Rough figures, taken from calculations and perturbed at random

Within approximate HSE06, the O_C–B_C pair in 4H-CSi is found to have a binding energy of the complex for (B_C-O_C)^× formed from B_C′ + O_C^• (positive if bound) of 0.79 eV.